| compound | space group | case | theory | remark | result |
|---|---|---|---|---|---|
| B5Mo2Ru3Rh6 | Fm-3m | (110) surface | ML-RPBE | - | adsorption energy of O by RPBE -0.80 eV |
| amorphous B$_{0.66}$Bi$_{0.24}$Si$_{0.1}$O$_{1.55}$ | - | - | ML-r²SCAN+rVV10 | a learned potential made the glass | density 4.26 g/cm³ |
| IrCaTeO$_{6}$ | #2 | - | ML-r²SCAN, quasi-harmonic to first order | - | mean linear thermal expansion at 300 K by r2SCAN 6.7 10⁻⁶/K |
| ordered In$_{0.75}$Al$_{0.25}$N | #156 | aluminum self-interstitial | ML-DFT-HSE06 | further charges may be stable | transition level above valence band (+1/0) 1.17 eV |
| amorphous boron silicon oxynitride (Si/(B+Si) = 0.45, N/(N+O) = 0.45) | - | - | ML-r²SCAN with HSE06's shift | a learned potential made the glass; this method failed a lab check | estimated Tauc gap 5.03 eV |
| Gd2BiI2 | P-3m1 | - | ML-r²SCAN+rVV10 | - | bulk modulus 24.6 GPa |
| Ir$_{3}$In in contact with a-ZrO$_{2}$, interfacial oxygen 2 nm⁻² | - | - | ML-DFT-r2SCAN | a learned potential made the glass; this method failed a lab check | effective work function 4.80 eV |
| Nb$_{2}$Ba$_{2}$O$_{7}$ | #36 | interstitial hydrogen | ML-DFT-HSE06 | further charges may be stable | transition level above valence band (+1/0) 3.78 eV |
| Sn in the Mo matrix (T = 500 K) | - | - | ML-DFT-r2SCAN | - | free energy of segregation to grain boundaries -0.94 eV |
| amorphous Al$_{0.94}$Ge$_{0.06}$O$_{1.53}$ | - | - | ML-DFT-r2SCAN | a learned potential made the glass | static dielectric constant 8.7 |
| hexagonal beryllium oxide (10$\bar{1}$0) with an orthorhombic lanthanum borate (101) overlayer | - | - | ML-r²SCAN+rVV10 | this method failed a lab check | work of separation 1.10 J/m² |
| Cu$_{3}$Fe$_{2}$V$_{2}$TiO$_{12}$ | #1 | - | ML-r²SCAN+U+rVV10 | - | shear modulus 58 GPa |
| crystalline TaAlC$_{2}$ in contact with a-HfSiO$_{4}$ | - | - | ML-DFT-r2SCAN | a learned potential made the glass; this method failed a lab check | effective work function 4.57 eV |
| amorphous Hf$_{0.87}$Sc$_{0.1}$Mg$_{0.03}$O$_{1.92}$ | - | - | ML-DFT-r2SCAN | a learned potential made the glass | static dielectric constant 19.2 |
| Ni$_{4}$BaSe$_{8}$ | #166 | neutral selenium-site vacancy, Se-rich chemical potentials | ML-DFT-r2SCAN | - | defect formation energy 1.18 eV |
| BaSr(ZrO3)2 | R-3c | C on O's site | ML-r²SCAN with HSE06 band edges | further charges may be stable | transition level above valence band (0/-1) 2.93 eV |
| Sr$_{6}$ScAlB$_{6}$O$_{18}$ | #148 | - | ML-DFT-r2SCAN | - | mean electron mass 16.4 electron masses |
| iridium oxide (110)/1L WSSe (Se side down) contact | - | - | ML-r²SCAN+rVV10 with HSE06 band edges | this method failed a lab check | electron barrier 1.92 eV |
| MoNi$_{3}$/silicon(110) interface | - | - | ML-r²SCAN with HSE06 band edges | this method failed a lab check | electron barrier 0.54 eV |
| In$_{0.5}$Al$_{0.5}$As$_{0.0625}$P$_{0.9375}$/In$_{0.375}$Al$_{0.625}$As$_{0.6875}$P$_{0.3125}$ heterojunction (substrate: In$_{0.625}$Al$_{0.375}$P(001)) | - | - | ML-HSE06 + SOC | this method failed a lab check | hole barrier from the first layer into the second -0.28 eV |
| amorphous SiO2/HfO2 with an oxide layer of 75% Nb and 25% Ti | - | - | ML-DFT-r2SCAN | a learned potential made the glass; this method failed a lab check; the HfO2 is largely crystalline | threshold shift -0.198 V |
| amorphous Ni66B34 oxynitride with 54% N | - | - | ML-DFT-r2SCAN | a learned potential made the glass | static dielectric constant 11.6 |
| lanthanum oxybromide (LaOBr) | #129 | - | ML-DFT-r2SCAN | - | static permittivity 14.3 |
| a-Be$_{0.5}$Si$_{0.5}$O$_{1.29}$N$_{0.14}$/indium phosphide insulator-semiconductor interface | - | - | ML-r²SCAN with hybrid band edges | a learned potential made the glass; this method failed a lab check | electron barrier 4.12 eV |